Task: estimate the ML-HSE06+SOC result for Si0.8125Ge0.15625Sn0.03125/Ge on Si0.78125Ge0.21875(110) (remark: this method failed a lab check).
Answer: valence band offset ΔEv (positive if lower in Ge) -0.77 eV

Q: What does ML-HSE06+SOC give for a ZnTe₀.₃₇₅Se₀.₆₂₅/Al₀.₃₁₂₅In₀.₆₈₇₅As heterostructure, strained to GaSb (110) (remark: this method failed a lab check)?
A: The valence band offset ΔEv (positive if lower in In₀.₆₈₇₅Al₀.₃₁₂₅As) is -0.28 eV.

Task: estimate the ML-HSE06+SOC result for an Al₀.₈₁₂₅In₀.₁₈₇₅N/Al₀.₆₂₅In₀.₃₇₅N heterostructure, strained to GaN (0001) (remark: this method failed a lab check).
Answer: valence band offset ΔEv (positive if lower in In₀.₃₇₅Al₀.₆₂₅N) -0.37 eV

Task: estimate the ML-HSE06+SOC result for a Cd₀.₆₂₅Zn₀.₃₇₅Se/In₀.₁₈₇₅Al₀.₀₆₂₅Ga₀.₇₅Sb heterostructure, strained to CdS₀.₇₅Se₀.₂₅ (001) (remark: this method failed a lab check).
Answer: valence band offset ΔEv (positive if lower in In₀.₁₈₇₅Al₀.₀₆₂₅Ga₀.₇₅Sb) -1.67 eV

Task: estimate the ML-HSE06+SOC result for InAs/In0.5625Ga0.4375As0.8125Sb0.1875 on InP(110) (remark: this method failed a lab check).
Answer: valence band offset ΔEv (positive if lower in In₀.₅₆₂₅Ga₀.₄₃₇₅As₀.₈₁₂₅Sb₀.₁₈₇₅) -0.10 eV

Q: What does ML-HSE06+SOC give for Si0.125Ge0.875/InP on Si(001) (remark: this method failed a lab check)?
A: The valence band offset ΔEv (positive if lower in InP) is 0.70 eV.

Q: What does ML-HSE06+SOC give for a Ga₀.₆₈₇₅In₀.₃₁₂₅N/Zn₀.₈₁₂₅Cd₀.₁₈₇₅O heterostructure, strained to GaN (0001) (remark: this method failed a lab check)?
A: The valence band offset ΔEv (positive if lower in Cd₀.₁₈₇₅Zn₀.₈₁₂₅O) is 0.15 eV.

Q: What does ML-HSE06+SOC give for a Ge₀.₈₄₃₇₅Si₀.₁₅₆₂₅/Ge₀.₅Si₀.₅ heterostructure, strained to Ge (110) (remark: this method failed a lab check)?
A: The valence band offset ΔEv (positive if lower in Si₀.₅Ge₀.₅) is 0.21 eV.

Q: What does ML-HSE06+SOC give for a Ga₀.₇₅Al₀.₂₅As/In₀.₅₆₂₅Al₀.₀₆₂₅Ga₀.₃₇₅P heterostructure, strained to In₀.₈₁₂₅Al₀.₁₈₇₅P (001) (remark: this method failed a lab check)?
A: The valence band offset ΔEv (positive if lower in In₀.₅₆₂₅Al₀.₀₆₂₅Ga₀.₃₇₅P) is 0.37 eV.

Q: What does ML-HSE06+SOC give for InP/In0.125Al0.5625Ga0.3125As0.375Sb0.625 on InP(001) (remark: this method failed a lab check)?
A: The valence band offset ΔEv (positive if lower in In₀.₁₂₅Al₀.₅₆₂₅Ga₀.₃₁₂₅As₀.₃₇₅Sb₀.₆₂₅) is -0.80 eV.

Task: estimate the ML-HSE06+SOC result for an In₀.₇₅Al₀.₁₈₇₅Ga₀.₀₆₂₅As/Cd₀.₆₂₅Mg₀.₃₇₅S₀.₆₈₇₅Se₀.₃₁₂₅ heterostructure, strained to InP (001) (remark: this method failed a lab check).
Answer: valence band offset ΔEv (positive if lower in Cd₀.₆₂₅Mg₀.₃₇₅S₀.₆₈₇₅Se₀.₃₁₂₅) 1.44 eV

Q: What does ML-HSE06+SOC give for an Al₀.₀₆₂₅In₀.₉₃₇₅As/Al₀.₆₂₅In₀.₃₇₅Sb heterostructure, strained to GaSb (001) (remark: this method failed a lab check)?
A: The valence band offset ΔEv (positive if lower in In₀.₃₇₅Al₀.₆₂₅Sb) is -0.50 eV.

Task: estimate the ML-HSE06+SOC result for Al0.8125Ga0.1875P/In0.25Al0.75As on InP(110) (remark: this method failed a lab check).
Answer: valence band offset ΔEv (positive if lower in In₀.₂₅Al₀.₇₅As) -0.23 eV

Task: estimate the ML-HSE06+SOC result for In0.1875Ga0.8125Sb/In0.875Ga0.125As0.875Sb0.125 on GaSb(001) (remark: this method failed a lab check).
Answer: valence band offset ΔEv (positive if lower in In₀.₈₇₅Ga₀.₁₂₅As₀.₈₇₅Sb₀.₁₂₅) 0.51 eV

Q: What does ML-HSE06+SOC give for a GaSb₀.₃₇₅P₀.₆₂₅/Ga₀.₄₃₇₅Al₀.₅₆₂₅As heterostructure, strained to Zn₀.₉₃₇₅Mg₀.₀₆₂₅S (110) (remark: this method failed a lab check)?
A: The valence band offset ΔEv (positive if lower in Al₀.₅₆₂₅Ga₀.₄₃₇₅As) is 0.64 eV.

Task: estimate the ML-HSE06+SOC result for In0.125Al0.875P/In0.125Al0.4375Ga0.4375Sb on InAs(001) (remark: this method failed a lab check).
Answer: valence band offset ΔEv (positive if lower in In₀.₁₂₅Al₀.₄₃₇₅Ga₀.₄₃₇₅Sb) -0.87 eV